{"formula": "titanium nitride (110)/1L hafnium diselenide contact", "xc": "ML-r²SCAN+rVV10", "rigid work of separation [J m-2]": 1.35}
{"formula": "magnesium(10-10)/1L tin monoxide contact", "xc": "ML-r²SCAN+rVV10", "rigid work of separation [J m-2]": 0.37}